Machine-learning estimates, not calculations

With ML-r2SCAN, we obtain for vacancy-assisted diffusion of substitutional N on Si sites in 4H-carborundum (+3 charge state) a migration barrier of 6.36 eV.

Calculations on the Na(i)-P(N) complex in alpha-gallium mononitride with ML-HSE06 yield a binding energy Eb for (P(N)–Na(i))^{+} from P(N)^{0} + Na(i)^{+} (energy cost of separating the pair) of 0.22 eV.

With ML-estimated r2SCAN, we obtain for migration of the Ge interstitial in zinc-blende ZnS (+2 charge state) a migration barrier of 1 eV.

With surrogate HSE06, we obtain for the C(i)-B(Al) complex in wurtzite aluminium nitride a binding energy Eb for (B(Al)–C(i))^{4+} from B(Al)^{0} + C(i)^{4+} (energy cost of separating the pair) of 2.31 eV.

Calculations on As on Hf's site next to As on O's site in HfO2 [Pca21] with estimated HSE06 yield a binding energy Eb for (As(Hf)–As(O))^{2+} from As(Hf)^{+} + As(O)^{+} (energy cost of separating the pair) of 1.46 eV.

With estimated HSE06, we obtain for the Zr(B)-P(B) complex in cubic boron monoarsenide (remark: shallow levels aren't counted) a (+/2+) double donor level above the valence band of 0.78 eV.

Calculations on the H(i)-Sn(Si) complex in zinc-blende SiGe (chemically ordered alloy) with estimated HSE06 yield a binding energy Eb for (Sn(Si)–H(i))^{-} from Sn(Si)^{0} + H(i)^{-} (energy cost of separating the pair) of 0.12 eV.

With estimated HSE06, we obtain for a complex of a substitutional B impurity at the Zn site and interstitial H in wurtzite ZnO [P63mc] a binding energy Eb for (B(Zn)–H(i))^{2+} from B(Zn)^{+} + H(i)^{+} (energy cost of separating the pair) of 0.05 eV.

Calculations on interstitial Cu next to interstitial vanadium (V, which isn't a vacancy) in diamond cubic Si [Fd-3m] with ML-estimated HSE06 yield a binding energy Eb for (Cu(i)–vanadium(i))^{2+} from Cu(i)^{+} + vanadium(i)^{+} (energy cost of separating the pair) of 0.09 eV.

With surrogate HSE06, we obtain for B on Zr's site next to Ga on Zr's site in monoclinic ZrO2 [P21/c] a binding energy Eb for (B(Zr)–Ga(Zr))^{2+} from B(Zr)^{+} + Ga(Zr)^{+} (energy cost of separating the pair) of 1.47 eV.

Calculations on the O(N)-Al(B) complex in h-boron nitride with ML-estimated HSE06 yield a binding energy Eb for (Al(B)–O(N))^{0} from Al(B)^{0} + O(N)^{0} (energy cost of separating the pair) of 2.38 eV.

Calculations on W migration by the interstitial mechanism in GaAs [F-43m] (zinc-blende, charge +1) with ML-r2SCAN yield a migration barrier of 1 eV.

Calculations on the Re(W)-Cu(W) complex in 2H-tungsten(IV) sulfide [No. 194] with ML-estimated HSE06 (remark: shallow levels aren't counted) yield a (2-/-) double acceptor level above the valence band of 0.99 eV.

With surrogate HSE06, we obtain for F on Sb's site next to Zr on Ga's site in zinc-blende GaSb [F-43m] (remark: shallow levels aren't counted) a (-/+) transition level above the valence band of 0.39 eV.

Calculations on the N(i)-Zr(Sc) complex in bixbyite scandium sesquioxide with ML-predicted HSE06 yield a binding energy Eb for (Zr(Sc)–N(i))^{2+} from Zr(Sc)^{+} + N(i)^{+} (energy cost of separating the pair) of -0.14 eV.

Calculations on the Ni(i)-Ga(Al) complex in sapphire (aluminum(III) oxide) with surrogate HSE06 (remark: shallow levels aren't counted) yield a (+/2+) double donor level above the valence band of 2.81 eV.

With ML-estimated HSE06, we obtain for the K(i)-Ag(Ga) complex in zinc-blende gallium monophosphide a binding energy Eb for Fermi level at the conduction band minimum (energy cost of separating the pair) of 0.99 eV.

With ML-predicted HSE06, we obtain for Ba on Ge's site next to interstitial Ni in α-quartz GeO2 [P3121] a binding energy Eb for (Ba(Ge)–Ni(i))^{0} from Ba(Ge)^{-} + Ni(i)^{+} (energy cost of separating the pair) of 3.28 eV.

With estimated HSE06, we obtain for the Zn(Si)-C(N) complex in beta-trisilicon tetranitride [No. 176] a binding energy Eb for (C(N)–Zn(Si))^{0} from C(N)^{+} + Zn(Si)^{-} (energy cost of separating the pair) of 1.59 eV.

With estimated HSE06, we obtain for the Re(Ce)-Cl(O) complex in ceria (ceric oxide) [No. 225] a binding energy Eb for (Cl(O)–Re(Ce))^{6+} from Cl(O)^{3+} + Re(Ce)^{3+} (energy cost of separating the pair) of -0.69 eV.

With ML-estimated HSE06, we obtain for the O(i)-Cl(O) complex in rhombohedral lanthanum aluminium oxide [No. 167] (remark: shallow levels aren't counted) a (+/3+) transition level below the conduction band of 4.88 eV.

Calculations on N on O's site next to N on O's site in ZrSiO4 [I41/amd] with estimated HSE06 yield a binding energy Eb for (N(O)–N(O))^{2+} from N(O)^{+} + N(O)^{+} (energy cost of separating the pair) of 3.18 eV.

Calculations on the H(i)-V(O) complex in alpha-quartz silicon(IV) oxide [No. 154] with estimated HSE06 yield a binding energy Eb for (V(O)–H(i))^{0} from V(O)^{0} + H(i)^{0} (energy cost of separating the pair) of 1.08 eV.

With ML-predicted HSE06, we obtain for migration of the I interstitial in zinc-blende aluminium arsenide (-1 charge state) a migration barrier of 1.17 eV.

Calculations on migration of the Ag interstitial in rock-salt magnesium monoxide (+2 charge state) with estimated r2SCAN yield a migration barrier of 0.92 eV.

With surrogate HSE06, we obtain for the C(O)-Ba(Si) complex in sinoite (disilicon dinitride oxide) a binding energy Eb for neutral pair from neutral constituents (energy cost of separating the pair) of 2.36 eV.

With estimated r2SCAN, we obtain for vacancy-assisted diffusion of substitutional Ge on Be sites in wurtzite beryllium monoxide (neutral) a migration barrier of 2.37 eV.

Calculations on the K(i)-W(Hf) complex in hafnium zirconate [No. 7] (chemically ordered alloy) with ML-predicted HSE06 (remark: shallow levels aren't counted) yield a (2-/0) transition level above the valence band of 4.71 eV.

With ML-estimated r2SCAN, we obtain for vacancy-assisted diffusion of substitutional Cl on Ag sites in fcc metallic silver a migration barrier of 0.61 eV.

Calculations on P on La's site next to Sc on La's site in hexagonal La2O3 [P-3m1] with ML-HSE06 yield a binding energy Eb for Fermi level at the conduction band minimum (energy cost of separating the pair) of 0.22 eV.

Calculations on the Te(Ge)-Be(Ge) complex in diamond-cubic germanium [No. 227] with ML-HSE06 yield a binding energy Eb for Fermi level at the conduction band minimum (energy cost of separating the pair) of 1.35 eV.

With ML-predicted r2SCAN, we obtain for migration of the Ta interstitial in tetragonal tin(II) oxide (+2 charge state) a migration barrier of 1.1 eV.